Calculated results with some random noise added

{"compound": "monoclinic ZrO2", "space_group": "P21/c", "system": "Nb on Zr's site next to interstitial O", "method": "approximate HSE", "remark": "Nb_Zr–O_i(-3) is lower with its parts further apart; the host may rearrange around Nb_Zr–O_i(-3)", "E(2−/3−) - E_VBM [eV]": 4.28}
{"compound": "GaN", "system": "H–vacancy complex (H(i)–V(Ga))", "method": "approximate HSE", "binding energy of the complex for (V(Ga)–H(i))′ from V(Ga)′′ + H(i)^• (positive = bound) [eV]": 3.83}